About these data: all values are estimated by a machine-learned model of the named method and are neither calculated nor measured. Some random noise has been added.

Checked the surrogate r2SCAN interfacial segregation energy (energy at the preferred interface site, taking the semiconductor interior as zero) for an extra nitrogen atom between lattice sites at the buried interface of V3Ir-covered Si(001) (remark: an idealized interface) and got -2.43 eV.
The entry for an interface between K and Si(001) containing the germanium-on-Si substitution (remark: an idealized interface) records the surrogate r2SCAN segregation energy per atom (most stable interface position minus a position inside the semiconductor) as -0.33 eV.
Entry for the chromium interstitial at the interface that Si(001) forms with amorphous Y0.6B0.4O1.5 (remark: an idealized interface; a learned potential made the glass): surrogate r2SCAN segregation energy (energy change on moving the dopant from inside the semiconductor to its most stable interface site) = about 0.3 eV.
The entry for substitutional magnesium on the Si site at the interface of Si(110) with an overlayer of CoSi2 (remark: an idealized interface) records the surrogate r2SCAN segregation energy as about -2.0 eV.
If you need the minimum segregation energy (interface minus semiconductor interior, at the most favourable site) for an interface between amorphous Sc0.9Si0.1O1.55 and Ge(001) containing a substitutional boron atom (remark: an idealized interface; a learned potential made the glass), surrogate r2SCAN gives -1.6 eV.
With exchange and correlation described by surrogate r2SCAN, the segregation energy (negative when the best interface site is more stable than a site inside the semiconductor) for a substitutional germanium atom at the junction of HfN (rock salt) and Si(111) (remark: an idealized interface) is -0.02 eV.
Within the surrogate r2SCAN approximation, the dopant segregation energy (positive if the dopant prefers the semiconductor interior to every interface site) for an extra carbon atom between lattice sites at the plane of contact between WGe2 and Si(001) (remark: an idealized interface) takes the value about -2.8 eV.
The dopant segregation energy (best interface site relative to the semiconductor interior, negative if the interface is preferred) that surrogate r2SCAN assigns to the platinum interstitial at the plane of contact between Ru and Ge(111) (remark: an idealized interface) is about -1.45 eV.
The surrogate r2SCAN functional places the segregation energy (energy change on moving the dopant from inside the semiconductor to its most stable interface site) for the boron-on-Si substitution sitting between the Tm (hcp) film and the SiGe(001) surface (remark: an idealized interface) at about -0.74 eV.
